Estimates only: a machine-learned model predicted what each named method would give, and no value below is a calculation or measurement. Some random noise has been added.

Here the interstitial trapping energy (energy before capture minus energy after, neutral charge states throughout) for α-Ge containing sulfur at an interstitial site attached to the vacancy-centred CV cluster is given by surrogate HSE as 3.9 eV.
Evaluating the complex binding energy (neutral pair from neutral constituents, energy released on pairing) for the vacancy–fluorine complex (VO–FO) in cubic Sc2O3 (Ia-3) with surrogate HSE gives -0.9 eV.
If surrogate HSE is used for S on C's site next to Sn on Si's site in 3C-SiC (F-43m), the resulting pairing energy for neutral pair from neutral constituents (energy released on pairing) is about 0.9 eV.
In this work, the work of separation after relaxation for a layer of Cu(111) on a substrate of Ti₂N(111) with chromium at a coverage of 2/3 ML sandwiched between them (remark: this method has passed no lab check, and failed one on pairs that react) at the surrogate r²SCAN+rVV10 level is 3.7 J/m2.
For the binding energy (positive if they attract) (between neutral defects) for an Ag-for-Mo substitution next to interstitial Sc in 2H-MoS2 (P6_3/mmc), the surrogate HSE value is 3.3 eV.
